Estimates for ideal, clean interfaces

{"formula": "Pm-3m SrHg(100) on Fm-3m Ir(110)", "xc": "estimated r2SCAN+rVV10", "interfacial work of separation [J/m2]": 3.31}
{"formula": "rhombohedral ZnGeO₃(0001) with a cubic CdSe(111)A overlayer", "xc": "estimated r2SCAN+rVV10", "interfacial work of separation [J/m2]": 0.61}
{"formula": "Tl(0001) deposited on NaTaO₃(010) (orthorhombic perovskite type)", "xc": "estimated r2SCAN+rVV10", "remark": "this method failed a lab check: a work of adhesion's change between two substrates", "interfacial work of separation [J/m2]": 0.47}
{"formula": "B3 BeTe(100) with a cubic CaSe(100) overlayer", "xc": "estimated r2SCAN+rVV10", "interfacial work of separation [J/m2]": 0.84}
{"formula": "Os(0001) deposited on SrO(001) (rock salt type)", "xc": "estimated r2SCAN+rVV10", "remark": "this method failed a lab check: a work of adhesion's change between two substrates", "interfacial work of separation [J/m2]": 1.02}
{"formula": "R-3m CuAlO2(01-12) on P-4m2 AlInAs2(112) [zincblende (110)]", "xc": "estimated r2SCAN+rVV10", "interfacial work of separation [J/m2]": 0.92}
{"formula": "SiO₂(001) [P4₁2₁2] with a monoclinic Nb₂Se₃(101̄) overlayer", "xc": "estimated r2SCAN+rVV10", "remark": "this method failed a lab check: work of separation", "interfacial work of separation [J/m2]": 1.3}
{"formula": "cubic CoAl₂O₄(100) with a tetragonal Sr₂Nb₅O₉(001) overlayer", "xc": "estimated r2SCAN+rVV10", "remark": "this method failed a lab check: work of separation", "interfacial work of separation [J/m2]": 2.54}
{"formula": "tetragonal BaO₂(001) with an orthorhombic Rb₂PtS₂(001) overlayer", "xc": "estimated r2SCAN+rVV10", "interfacial work of separation [J/m2]": 0.38}
{"formula": "rhombohedral Ni₃C(011̄2) with a cubic LaNi₂(111) overlayer", "xc": "estimated r2SCAN+rVV10", "interfacial work of separation [J/m2]": 3.57}
{"formula": "CaCu5-type ThIr₅(0001) with a face-centered cubic Rh(100) overlayer", "xc": "estimated r2SCAN+rVV10", "interfacial work of separation [J/m2]": 5.31}
{"formula": "bct In(110) with a cubic LaCd(110) overlayer", "xc": "estimated r2SCAN+rVV10", "interfacial work of separation [J/m2]": 1.74}